Neither calculated nor measured, every value below is a machine-learned model's estimate of what the named method would find. Some random noise has been added.

The best-site segregation energy (interface minus semiconductor interior) obtained with ML-predicted r2SCAN for Si substituting for Ge at the Hf$_3$Si$_2$/Ge(111) interface (remark: an idealized interface) is about -0.5 eV.
Method: ML-predicted HSE06; property: sequential binding energy (energy with which the preformed neutral cluster holds one further neutral interstitial); structure: an extra vanadium atom between lattice sites attached to a vacancy whose nearest neighbours include three N in diamond-cubic Ge (Fd-3m); value: 3.8 eV.
For the interface between Mo(110) and Ta$_3$N$_5$(110) containing 10.7 S atoms per square nanometre (remark: not checked against measurements), the ML-predicted r2SCAN work of separation is 0.01 J/m^2.
The ML-predicted r2SCAN result for the relaxed work of separation (cost per unit area of detaching the film, with the impurity on the more favourable face) of an interface holding Si at 12.1 atoms per nm² between Tl(0001) and B-ended TaB$_2$(0001) (remark: not checked against measurements) is 0.8 J/m^2.
Applied to a vacancy of La next to P on Al's site in rhombohedral LaAlO3 (R-3c), ML-predicted HSE06 gives the Eb for neutral defects (energy released on pairing) as 5.75 eV.
The short answer is that the ML-predicted HSE06 association energy (positive = bound) for neutral pair from neutral constituents for B on Al's site next to H on As's site in zinc-blende AlAs (F-43m) is 0.5 eV.
